Crystal	Symmetry	System	Method	Remark	Result
emplectite BiCuS2(001) with a sodalite-type Ca4Al6O13(100) overlayer	-	-	ML-r²SCAN+rVV10 with HSE06 band edges	-	hole barrier from Ca4Al6O13 into BiCuS2 -1.4 eV
monoclinic Ti6Sn7O26	P21/c	neutral V_{O} defect, O-rich	ML-r2SCAN	-	defect formation energy 3.9 eV
cubic C(111) with a monoclinic Y2SiO5(20-1) overlayer, coincidence cell 2	-	-	ML-r²SCAN+rVV10	this method failed a lab check	separation work 2.1 J/m²
tetragonal Sc3Ni2Ir	P4/mmm	Ni–Ir exchange defect, charge: 0	ML-r2SCAN	-	formation energy of a close antisite pair -0.1 eV
amorphous La68Hf32 oxide	-	-	ML-r²SCAN+rVV10	a learned potential made the glass	mass density (ρ) 7.2 g cm⁻³
(001) orthorhombic PtSr2CuAs2 surface	Pmmn	-	ML-r²SCAN+rVV10	-	surface formation energy 0.9 J/m²
amorphous Ni79Si21 oxide	-	-	ML-r²SCAN+rVV10	a learned potential made the glass	Young's modulus (Y) 96 GPa
CuZn(110) on PtCoO2(01−12) (delafossite structure)	-	-	ML-r²SCAN+rVV10	this method failed a lab check	ideal work of separation (W_sep) 2.1 J/m²
In0.125Ga0.875As0.1875Sb0.8125/InAs, coherently strained to (001)-oriented InAs0.5625P0.4375	-	-	ML-HSE06 + SOC	this method failed a lab check	hole barrier from In0.125Ga0.875As0.1875Sb0.8125 into InAs 0.6 eV
amorphous B2Si2O7 on 4H-SiC	-	-	ML-r²SCAN with hybrid band edges	a learned potential made the glass; this method failed a lab check	electron barrier from 4H-SiC into B2Si2O7 3.6 eV
(0001) rhombohedral Al2Se3 surface	R-3m	-	ML-r²SCAN+rVV10	-	surface formation energy 0.1 J/m²
SrSe2	I4/mcm	at 300 K	ML-r2SCAN	-	isotopically pure κ_ph 3.0 W m-1 K-1
β-Al0.5In0.5GaO3/β-Al0.5Ga1.5O3, coherently strained to (010)-oriented β-Al0.75In0.25GaO3	-	-	an ML model of a dielectric-dependent hybrid + SOC	this method failed a lab check	electron barrier from β-Al0.5In0.5GaO3 into β-Al0.5Ga1.5O3 0.6 eV
(0001) hexagonal RbInS2 surface	P63/mmc	-	ML-r²SCAN+rVV10	-	ionization potential 2.0 eV
RbLiSeO4	P63	(11-20) surface	ML-r2SCAN	-	ionization potential 6.8 eV
monoclinic CaGa2Ge2O8	P21/c	Mn_{Ga} defect	ML-HSE06	further charges may be stable	E(0/+1) - E_VBM 1.9 eV